To the reader: each result here is what a machine-learned model estimates the named functional would give, not a calculation or measurement. Some random noise has been added.

This section concerns Co(0001) in contact with HfO2(001) (tetragonal zirconia structure) across an interface containing Cl at 3.1 atoms per nm² (remark: this method failed a lab check: a work of adhesion's change between two substrates), whose impurity-modified work of separation in ML-r2SCAN+rVV10 is about 0.36 J/m².
Using ML-r2SCAN+rVV10, we find that the relaxed work of adhesion for the interface between Sn(100) and rock salt-type NbN(001) containing S at a coverage of 1.20 ML (remark: this method has passed no lab check, and failed one on pairs that react) is 0.34 J/m2.
As for the Cu(111)/HfSiO4(101) (zircon structure) interface after the addition of C at an areal density of 10.3 nm^-2 (remark: not checked against measurements), the relaxed film-substrate work of separation with ML-r2SCAN comes out at 0.16 J/m².
ML-r2SCAN+rVV10 relaxed work of separation (cost per unit area of detaching the film, with the impurity on the more favourable face) for N-ended TaN(10-12) (tungsten carbide structure) coated with TiN(001), with 2.3 atoms/nm² of S at the boundary (remark: this method has passed no lab check, and failed one on pairs that react): about 1.1 J/m2.
Entry for Rh(111) bonded to orthorhombic perovskite-type SrHfO3(001) with 9.6e14 atoms/cm² of O in between (remark: not checked against measurements): ML-r2SCAN work of separation (relaxed separated slabs minus the joined interface, per unit area, with the impurity on its preferred side) = about 0.47 J/m².
Note that the ML-r2SCAN work of separation after relaxation for Ir(111) on scheelite-type CaWO4(001) with B at a coverage of 2/3 ML where the two meet (remark: not checked against measurements) is 1.04 J/m2.
Entry for the Cu3Au(111)/Ni2Si(101) (Co2Si structure) junction incorporating 7.4e14 atoms/cm² of Al (remark: not checked against measurements): ML-r2SCAN impurity-modified work of separation = 2.6 J/m².
The ML-r2SCAN+rVV10 result for the work of separation (relaxed, with the impurity staying on whichever surface gives the lower energy) of the Rh(111)/LiTaO3(10-10) (lithium niobate structure) junction incorporating 12.8 atoms/nm² of B (remark: this method failed a lab check: a work of adhesion's change between two substrates) is about 2.04 J/m2.
Result for rock salt-type NaCl(001) coated with Au(001), with 6.5 atoms of H per square nanometre at the boundary (remark: this method failed a lab check: a work of adhesion's change between two substrates), ML-r2SCAN+rVV10 level, work of separation after relaxation: 0.3 J/m2.
Note that the ML-r2SCAN relaxed separation work (lower of the values for leaving the impurity on the film or on the substrate) for Nb(110)/S-ended 211 MAX-type Ti2SC(0001) with 7.9e14 S atoms per square centimetre between film and substrate (remark: not checked against measurements) is about 0.1 J/m².
The ML-r2SCAN+rVV10 functional places the relaxed separation energy per unit area for Rh(111)/MgO(110) (rock salt structure) with 10.4 atoms of F per square nanometre between film and substrate (remark: this method failed a lab check: a work of adhesion's change between two substrates) at 2.5 J/m2.
The work of separation (relaxed separated slabs minus the joined interface, per unit area, with the impurity on its preferred side) for the Sn(100)/fluorite-type CaF2(111) interface with B at 4.4 atoms per nm² (remark: this method failed a lab check: a work of adhesion's change between two substrates), according to ML-r2SCAN+rVV10, is 0.5 J/m2.
If you need the work of adhesion (energy per area to part the interface into relaxed surfaces, leaving the impurity where the energy is lower) for NiAl(110) on ZrC(001) (rock salt structure) with H at a dose of 2.3e14 cm^-2 between them (remark: not checked against measurements), ML-r2SCAN gives about 1.58 J/m².
